Surrogate-model predictions for possibly hypothetical materials

[ML-r2SCAN] a-Al2O3 with a crystalline Ti3HfC4 overlayer (remark: a learned potential made the glass): unrelaxed W_ad = 1.43 J/m^2
[ML-r2SCAN] Na on GaSb(110): γ_int = -1.13 J/m^2
[ML-r2SCAN] Li2PbZr3N4 in P-6m2, v_N×, nitrogen-rich environment: ΔE_f = 3.78 eV
[ML-r2SCAN with HSE06's shift] a-HfGeSe (atomic ratio Hf:Ge:Se = 47:16:37) (remark: a learned potential made the glass; this method failed a lab check): predicted Tauc gap energy E_T = 2.36 eV